# ML estimates for known or invented materials (not simulated directly)

Within ML-r²SCAN, a dilute Cu solute in Hf (space group P63/mmc) is found to have a solution energy relative to the elemental solute of 0.66 eV.